Learned estimates of DFT results (not simulated directly).

* bilayer HfTeSe: ML-r2SCAN+rVV10 (remark: this method failed a lab check) work of separation 0.287 J/m²